Surrogate-model predictions

At the estimated HSE06 level, Na on Hf's site next to W on Hf's site in monoclinic HfO2 (space group P21/c) (remark: shallow levels aren't counted) shows a transition level above valence band (+2/+1) of 0.44 eV.
At the estimated HSE06 level, the V_O–Re_Zr center in monoclinic ZrO2 shows a binding energy (positive if they attract) (Re_Zr(0) + v_O(0) → Re_Zr–v_O(0)) of 0.86 eV.
At the ML-HSE06 level, the Ni_i–Be_i center in GaN shows a binding energy (positive if they attract) (between neutral defects) of 0.67 eV.
At the estimated r2SCAN level, diffusion of interstitial Ga in α-quartz SiO2 (space group P3_221) (-1 charge state) shows a migration barrier of 0.78 eV.
According to estimated HSE06, Ti on Si's site next to interstitial Cu in 4H-SiC (space group P63mc) has a binding energy (positive if they attract) (between neutral defects) of 0.92 eV.
At the ML-predicted HSE06 level, the F_i–Pd_Si center in Si (remark: shallow levels aren't counted) shows a transition level above valence band (0/-1) of 0.87 eV.
At the ML-predicted HSE06 level, the Re_Al–Mo_Al center in θ-Al2O3 (space group C2/m) shows a binding energy (positive if they attract) (Fermi level at the valence band's top) of -2.74 eV.
At the ML-HSE06 level, the Cl_i–P_O center in bixbyite In2O3 shows a binding energy (positive if they attract) (P_O(+1) + Cl_i(+1) → P_O–Cl_i(+2)) of 0.28 eV.